Estimates for ideal, clean interfaces

Q: What does surrogate r²SCAN+rVV10 give for CaCu5-type ThIr5(11-21)/tetragonal ZrH2(101)?
A: The separation work is 3.52 J/m2.

Task: estimate the surrogate r²SCAN+rVV10 result for hexagonal Tb(0001)/cubic ZrIr3(111).
Answer: separation work 4.14 J/m2